ML-r2SCAN+rVV10 predicts that amorphous indium aluminum zirconium oxide (Al/(In+Al+Zr) = 0.15, Zr/(In+Al+Zr) = 0.13) (remark: a learned potential made the glass) has an E$_{form}$ of -2.26 eV per atom.